{"compound": "TiTa₂O₇(001) surface", "space_group": "P-1", "method": "ML-DFT-r2SCAN", "ionization energy [eV]": 7.7}
{"compound": "Mg₄SiP₂S₂N₆(11-20) surface", "space_group": "R3c", "method": "ML-DFT-r2SCAN", "ionization energy [eV]": 4.8}
{"compound": "RbCeMnS3", "space_group": "Cmcm", "system": "(001) surface", "method": "ML-r2SCAN+rVV10", "ionization energy [eV]": 3.0}
{"compound": "Cs₃ScAl₂C₃(211) surface", "space_group": "Imm2", "method": "ML-DFT-r2SCAN", "ionization energy [eV]": 1.8}
{"compound": "Ca₅Al₆V₄O₂₄(100) surface", "space_group": "I4₁22", "method": "ML-DFT-r2SCAN", "ionization energy [eV]": 6.3}
{"compound": "ZnSb4O9", "space_group": "P2/c", "system": "(001) surface", "method": "ML-DFT-r2SCAN", "ionization energy [eV]": 6.4}
{"compound": "GaBi₃O₆(100) surface", "space_group": "P2₁/c", "method": "ML-r2SCAN+rVV10", "ionization energy [eV]": 5.3}
{"compound": "LiCuMg₃S₄(01-15) surface", "space_group": "R3m", "method": "ML-r2SCAN+rVV10", "ionization energy [eV]": 4.3}
{"compound": "KAg₃ZrS₄(310) surface", "space_group": "P-43m", "method": "ML-r2SCAN+rVV10", "ionization energy [eV]": 4.5}
{"compound": "CoTi₂O₅(023) surface", "space_group": "Cmcm", "method": "ML-DFT-PBEsol", "ionization energy [eV]": 5.4}
{"compound": "FeO(VO₃)", "space_group": "Pna2₁", "system": "(010) surface plane", "method": "ML-r2SCAN+U+rVV10", "ionization energy [eV]": 7.8}
{"compound": "KCaCdAlS4", "space_group": "Pc", "system": "(010) surface", "method": "ML-DFT-r2SCAN", "ionization energy [eV]": 5.3}
{"compound": "Ca₁₀Hf₁₀Mg₃Si₂Ge₃O₄₃(110) surface", "space_group": "P-1", "method": "ML-DFT-r2SCAN", "ionization energy [eV]": 5.9}
{"compound": "CaZnO2", "space_group": "Pna21", "system": "(120) surface", "method": "ML-DFT-r2SCAN", "ionization energy [eV]": 4.4}
{"compound": "Ba4Nb4O13(O2)", "space_group": "P21", "system": "(001) surface", "method": "ML-DFT-r2SCAN", "ionization energy [eV]": 5.3}
{"compound": "CsLa₂AuSe₄(130) surface", "space_group": "Cmcm", "method": "ML-r2SCAN+rVV10", "ionization energy [eV]": 4.4}
{"compound": "Cs₂Li₂GeSe₄(101) surface", "space_group": "Ibam", "method": "ML-DFT-r2SCAN", "ionization energy [eV]": 4.5}
{"compound": "ScNbO₄(101) surface", "space_group": "Cmcm", "method": "ML-DFT-r2SCAN", "ionization energy [eV]": 7.3}
{"compound": "Zr₂PNO(001) surface", "space_group": "P-1", "method": "ML-DFT-r2SCAN", "ionization energy [eV]": 5.6}
{"compound": "MgP2O6", "space_group": "C2/m", "system": "(001) surface", "method": "ML-r2SCAN+rVV10", "ionization energy [eV]": 7.9}
{"compound": "BaCuSeBr(102) surface", "space_group": "P4/nmm", "method": "ML-DFT-r2SCAN", "ionization energy [eV]": 3.8}
{"compound": "Mn₂Bi₂O₇(211) surface", "space_group": "Fd-3m", "method": "ML-DFT-r2SCAN", "ionization energy [eV]": 5.4}
{"compound": "NbW₂SeS₄Cl(13-41) surface", "space_group": "R3m", "method": "ML-r2SCAN+rVV10", "ionization energy [eV]": 5.1}
{"compound": "GaScO₃(11-1) surface", "space_group": "C2/m", "method": "ML-DFT-r2SCAN", "ionization energy [eV]": 6.9}
{"compound": "CaP₂O₆(010) surface", "space_group": "Pbcn", "method": "ML-DFT-r2SCAN", "ionization energy [eV]": 8.4}
{"compound": "Cd2PdO4", "space_group": "Pbam", "system": "(041) surface", "method": "ML-DFT-r2SCAN", "ionization energy [eV]": 5.5}
{"compound": "Pb₂ThTiO₆(001) surface", "space_group": "Pmma", "method": "ML-DFT-r2SCAN", "ionization energy [eV]": 4.8}
{"compound": "Pb₂ThS₄(0001) surface", "space_group": "R-3m", "method": "ML-DFT-r2SCAN", "ionization energy [eV]": 6.4}
{"compound": "NaCu₇Sc₈O₁₆(120) surface", "space_group": "C2/m", "method": "ML-DFT-r2SCAN", "ionization energy [eV]": 4.6}
{"compound": "LiErS2", "space_group": "R-3m", "system": "(10-14) surface", "method": "ML-DFT-r2SCAN", "remark": "4f levels left out", "ionization energy [eV]": 5.5}
{"compound": "KAgO(102) surface", "space_group": "I4/mmm", "method": "ML-r2SCAN+rVV10", "ionization energy [eV]": 3.5}
{"compound": "Be₃InPSe₃(010) surface", "space_group": "Pmc2₁", "method": "ML-DFT-r2SCAN", "ionization energy [eV]": 5.8}